Rough figures, taken from calculations and perturbed at random

HfO2 in Pca21, V_O vacancy beside an Y_Hf substitution by approximate HSE06 -> energy lowering upon pairing, Y_Hf(-1) + v_O(+1) → Y_Hf–v_O(0) 0.87 eV